Predictions of a model fitted to DFT for possibly hypothetical materials (not calculations):

- SrGa2Te4 in R-3: ML-r2SCAN meta-GGA static k value 12
- LiPS2 in C2/c: ML-r2SCAN meta-GGA static k value 12
- NpO2F in C2/c: ML-r²SCAN+U and PBEsol+U static k value 16
- Ba2TeS in R-3m: ML-r²SCAN and r²SCAN+rVV10 static k value 12
- In2Si3S7 in P21/m: ML-r2SCAN meta-GGA static k value 21
- TiAgGeBO6 in I-4: ML-r²SCAN0 static k value 9
- Zn2UO5 in C2/c: ML-r2SCAN meta-GGA static k value 15
- dysprosium manganese oxide Dy3MnO6 in Cmc21: ML-r²SCAN, with HSE06's ε∞ static k value 15